Formula, Functional, Remark, Modulus of elasticity [GPa]
amorphous Ge₀.₀₈Te₀.₆₃Se₀.₂₉, ML-r2SCAN+rVV10, a learned potential made the glass, 17.7